# ML estimates for possibly hypothetical materials (not simulated directly)

Crystal & Method & Remark & Electron barrier [eV] \\
\hline
monolayer GaS on TaN(100) & ML-r²SCAN+rVV10 with HSE06 band edges & this method failed a lab check & 0.68 \\
Ni(111)/single-layer WSe$_2$ junction & ML-r²SCAN+rVV10 with HSE06 band edges & this method failed a lab check & 0.83 \\
TiS$_2$/single-layer ZrS$_3$ junction & ML-r²SCAN+rVV10 with HSE06 band edges & this method failed a lab check & 1.20 \\
Y(0001)/single-layer h-BN junction & ML-r²SCAN+rVV10 with HSE06 band edges & this method failed a lab check & 1.44 \\
TiC(100)/single-layer ZrS$_3$ junction & ML-r²SCAN+rVV10 with HSE06 band edges & this method failed a lab check & 0.10 \\
Mo(111)/single-layer PdS$_2$ junction & ML-r²SCAN+rVV10 with HSE06 band edges & this method failed a lab check & 1.27 \\
monolayer SnS2 on Au(110) & ML-r²SCAN+rVV10 with HSE06 band edges & this method failed a lab check & 0.16 \\
NiAl(110)/single-layer WSe$_2$ junction & ML-r²SCAN+rVV10 with HSE06 band edges & this method failed a lab check & 0.75 \\
monolayer HfSe2 on CoSi2(110) & ML-r²SCAN+rVV10 with HSE06 band edges & this method failed a lab check & 0.30 \\
TaC(100)/single-layer WSSe (Se side down) junction & ML-r²SCAN+rVV10 with HSE06 band edges & this method failed a lab check & 0.45 \\
Td-WTe$_2$/single-layer MoS$_2$ junction & ML-r²SCAN+rVV10 with HSE06 band edges & this method failed a lab check & 0.52 \\
As(01-12)/single-layer PtS$_2$ junction & ML-r²SCAN+rVV10 with HSE06 band edges & this method failed a lab check & 0.59 \\
monolayer PdSe2 on TaN(100) & ML-r²SCAN+rVV10 with HSE06 band edges & this method failed a lab check & 0.98 \\
NiSi$_2$(111)/single-layer MoTe$_2$ junction & ML-r²SCAN+rVV10 with HSE06 band edges & this method failed a lab check & 0.61 \\
Cd(0001)/single-layer ZrNCl junction & ML-r²SCAN+rVV10 with HSE06 band edges & this method failed a lab check & 0.12 \\
monolayer α-In2Se3 (octahedral In down) on Ti3C2Cl2 & ML-r²SCAN+rVV10 with HSE06 band edges & this method failed a lab check & -0.19 \\
monolayer MoTe2 on NiTe2 & ML-r²SCAN+rVV10 with HSE06 band edges & this method failed a lab check & 0.74 \\
HfTe$_2$/single-layer WS$_2$ junction & ML-r²SCAN+rVV10 with HSE06 band edges & this method failed a lab check & 1.06 \\
monolayer GaTe on Re(0001) & ML-r²SCAN+rVV10 with HSE06 band edges & this method failed a lab check & 0.56 \\
Al(111)/single-layer BiOCl junction & ML-r²SCAN+rVV10 with HSE06 band edges & this method failed a lab check & -0.27 \\
Hf(0001)/single-layer MoSe$_2$ junction & ML-r²SCAN+rVV10 with HSE06 band edges & this method failed a lab check & 0.76 \\
monolayer GaS on TiN(100) & ML-r²SCAN+rVV10 with HSE06 band edges & this method failed a lab check & 0.23 \\
monolayer GaTe on Ga(010) & ML-r²SCAN+rVV10 with HSE06 band edges & this method failed a lab check & 0.66 \\
VS$_2$/single-layer MoSi$_2$N$_4$ junction & ML-r²SCAN+rVV10 with HSE06 band edges & this method failed a lab check & 1.86 \\
ZrSiSe/single-layer BiOI junction & ML-r²SCAN+rVV10 with HSE06 band edges & this method failed a lab check & 0.11 \\
Au(100)/single-layer PtSe$_2$ junction & ML-r²SCAN+rVV10 with HSE06 band edges & this method failed a lab check & 0.86 \\
PdBi$_2$/single-layer PtTe$_2$ junction & ML-r²SCAN+rVV10 with HSE06 band edges & this method failed a lab check & 0.54 \\
monolayer PtTe2 on V(110) & ML-r²SCAN+rVV10 with HSE06 band edges & this method failed a lab check & 1.06 \\
IrTe$_2$/single-layer MoSe$_2$ junction & ML-r²SCAN+rVV10 with HSE06 band edges & this method failed a lab check & 0.98 \\
Ta(111)/single-layer GeS junction & ML-r²SCAN+rVV10 with HSE06 band edges & this method failed a lab check & 1.27 \\
Au(100)/single-layer PtS$_2$ junction & ML-r²SCAN+rVV10 with HSE06 band edges & this method failed a lab check & 0.91 \\